Please note that all values here are machine-learned estimates of the indicated method's results, not actual calculations or measurements. Some random noise has been added.

System: the RuAl(110)/WB(112) (α-MoB structure) boundary decorated with 0.83 ML of C (remark: not checked against measurements); functional: ML-estimated r2SCAN; film-substrate work of separation (including relaxation, with the impurity remaining on the surface where it is more stable): 2.50 J/m².
We report the ML-estimated r2SCAN interface segregation energy (lowest-energy interface site minus semiconductor bulk site) for a single Ru interstitial at the plane of contact between PdGe (MnP type) and Ge(111) (remark: an idealized interface) as -2.3 eV.
If you need the neutral-pair binding energy (positive when the pair is more stable than its separate neutral parts) for Bi on a host lattice site paired with substitutional Al on the Si site at nearest-neighbour distance in silicon, ML-estimated HSE06 gives 1.6 eV.
ML-estimated HSE06 pairing energy (isolated neutral defects minus neutral pair, positive if bound) for zinc-blende GaSb with an extra W atom between lattice sites sitting right next to Br substituting for Sb: 1.0 eV.
Q: What is the ML-estimated HSE06 sequential binding energy (energy with which the preformed neutral cluster holds one further neutral interstitial) for a dopant-vacancy complex of composition Ga3V in Si (Fd-3m) after capturing interstitial Li? A: about 1.1 eV.
What does ML-estimated HSE06 give for the complex binding energy (sum of the two neutral formation energies minus that of the neutral pair) of Hf at a site normally held by Ti with the Mo interstitial as its nearest neighbour in rutile TiO2? 0.8 eV.
ML-estimated HSE06 neutral binding energy (referenced to the two isolated neutral defects, positive if pairing is favoured) for a single Li interstitial adjacent to one Co atom in an interstitial position in silicon: about 1.1 eV.
For the P-on-Si substitution at the boundary between Si(001) and a film of Gd (hcp) (remark: an idealized interface), ML-estimated r2SCAN gives the segregation energy per atom (most stable interface position minus a position inside the semiconductor) as -1.6 eV.
ML-estimated r2SCAN+rVV10 | the Mo(110)/ScB2(10-11) (aluminium diboride structure) interface after the addition of N at 3/4 monolayer coverage (remark: this method has passed no lab check, and failed one on pairs that react) | relaxed separation work (lower of the values for leaving the impurity on the film or on the substrate) | 3.7 J/m2
The defect-defect binding energy obtained with ML-estimated HSE06 for a complex of Mn at an interstitial site and the N_O substitutional defect at nearest-neighbour separation in rock-salt MgO (remark: all defects neutral) is about 4.80 eV.
Our ML-estimated r2SCAN estimate of the segregation energy (minimum dopant energy over interface sites minus its energy within the semiconductor) for an interface between BaSi (relaxed from COD 2311051) and Si(001) containing substitutional B on the Si site (remark: an idealized interface) is -0.98 eV.
The ML-estimated HSE06 number for the neutral-pair binding energy (positive when the pair is more stable than its separate neutral parts) of the Bi-on-P substitution in the first coordination shell of a vacancy on the P sublattice in zinc-blende InP is about 1.2 eV.
For the pair binding energy for the Fe-on-Hf substitution paired with a single S atom replacing O at nearest-neighbour distance in hafnon, HfSiO4 (remark: all defects neutral), the ML-estimated HSE06 value is about 2.0 eV.
ML-estimated HSE06 | a defect pair in silicon with the Zn-on-Si substitution next to Zn on the Si sublattice | pair binding strength (energy by which the neutral pair lies below its separate neutral constituents) | about 1.25 eV
